Calculated results with some random noise added

Compound, Space group, System, Method, Remark, Result
Sc2O3, Ia-3, "F migration by the vacancy mechanism, bixbyite, on O's site, paired with a vacancy of O, charge +3", approximate DFT-r2SCAN, "The guest and the vacancy have formal charges of one sign, so they may repel, and be kept together only by the definition", Em (3D) 1.25 eV
alpha-Al2O3, "R-3c, rhombohedral", complex formed by a Ge-on-Al substitution and a F-on-O substitution, approximate DFT-HSE06, -, charge-state transition level (0/2+) under the CBM 3.29 eV
4H-SiC, -, complex formed by a vanadium-on-Si substitution and a F-on-C substitution, approximate DFT-HSE06, -, charge-state transition level (2+/3+) referenced to the VBM 0.41 eV
monoclinic ZrO2, -, complex formed by a Ta-on-Zr substitution and an Al-on-Zr substitution, approximate DFT-HSE06, the host may rearrange around Al_Zr–Ta_Zr(+2), charge-state transition level (+/2+) referenced to the VBM 0.19 eV
gallium arsenide GaAs, -, complex formed by the Ga vacancy and a Be-on-Ga substitution, approximate DFT-HSE06, Be_Ga–v_Ga can rearrange into a lower defect; v_Ga can rearrange into a lower defect, "E_bind (Be_Ga (q = -1) + V_Ga (q = -1) → (Be_Ga–V_Ga) (q = -2), positive if bound) -0.05 eV"
monoclinic HfO2, "P2_1/c, monoclinic", complex formed by a N-on-O substitution and an Al-on-Hf substitution, approximate DFT-HSE06, -, charge-state transition level (2+/3+) referenced to the VBM 1.74 eV
rutile TiO2, "P4_2/mnm, tetragonal", complex formed by a F-on-O substitution and a F-on-O substitution, approximate DFT-HSE06, sensitive to the host's soft mode, "E_bind (Fermi level at the host's own trapped electron's level, positive if bound) -0.43 eV"
zinc oxide ZnO, -, complex formed by a H interstitial defect and a Si-on-Zn substitution, approximate DFT-HSE06, -, charge-state transition level (+/3+) referenced to the VBM 2.32 eV
aluminum nitride AlN, -, complex formed by an O-on-N substitution and a C-on-N substitution, approximate DFT-HSE06, -, charge-state transition level (0/+) referenced to the VBM 1.47 eV
indium phosphide InP, -, "V_P-mediated As_P diffusion, q = +1", approximate DFT-HSE06, -, Em (3D) 2.07 eV
bixbyite In2O3, Ia-3, interstitial F next to interstitial H, approximate DFT-HSE06, F_i can rearrange into a lower defect, "E_bind (F_i (q = -1) + H_i (q = +1) → (F_i–H_i) (q = 0), positive if bound) 0.89 eV"
gallium phosphide GaP, -, complex formed by a Zn-on-Ga substitution and a Mg-on-Ga substitution, approximate DFT-HSE06, -, "E_bind (EF at the VBM, positive if bound) 0.59 eV"
gallium nitride GaN, -, complex formed by a Li-on-Ga substitution and a Cd-on-Ga substitution, approximate DFT-HSE06, the host may rearrange around Cd_Ga–Li_Ga(0), "E_bind (Cd_Ga (q = 0) + Li_Ga (q = 0) → (Cd_Ga–Li_Ga) (q = 0), positive if bound) 0.89 eV"
C, "Fd-3m, cubic", "Ar_i diffusion, diamond-cubic, q = 0", approximate DFT-r2SCAN, At the highest saddle the closed shell isn't the lowest electronic state, Em (3D) 2.66 eV
hexagonal La2O3, "P-3m1, trigonal", complex formed by the La vacancy and a Sr-on-La substitution, approximate DFT-HSE06, -, "E_bind (EF at midgap, positive if bound) -0.47 eV"
zinc telluride ZnTe, -, "Ta_i diffusion, q = +1, unpaired electrons: 2", approximate DFT-HSE06, "The search reached its limit of time before it had tried every likely hop, so a lower path is likelier than usual", Em (3D) 1.13 eV